Calculated results with some random noise added

3C-SiC, B_Si substitution; approximate HSE06 (remark: at or just beyond a band edge in HSE06); +1/0 thermodynamic level (from VBM): 0.83 eV
wurtzite GaN, 1NN complex of the Ga vacancy with the C-on-Ga substitution; approximate HSE06; +1/0 level relative to the VBM: 0.45 eV